Surrogate-model predictions

| Formula | Functional | Remark | Ideal work of separation [J m-2] |
|---|---|---|---|
| tetragonal Mo2B(001) deposited on cubic Ba2MgWO6(100) | surrogate r²SCAN+rVV10 | this method failed a lab check: work of separation | 3.32 |